a-Lu2Zn2O5/Ga2AsP gate stack; ML-r2SCAN with hybrid band edges (remark: a learned potential made the glass; this method failed a lab check); electron barrier 0.30 eV
SrOF in C2/m, F vacancy, in the growth that favours it most; ML-r2SCAN with HSE06 band edges (remark: further charges may be stable); formation energy with Fermi level in mid gap 0.66 eV